# Values estimated by a neural network for real and hypothetical materials

LaCrNiC2 (P4/mmm) was studied in ML-r²SCAN, where its Debye-averaged speed of sound equals 3.7 km s⁻¹. SrCoRu2O6 (P-1) (at 300 K) was studied in ML-r²SCAN, where its Wigner coherence term as a percentage of total κ_L equals 6.